# Values estimated by a neural network for real and hypothetical materials (not first-principles results)

ML-r²SCAN run on ScZr2P [Cmcm] finished: width of the photon-energy range with hyperbolic dispersion = 0.000 eV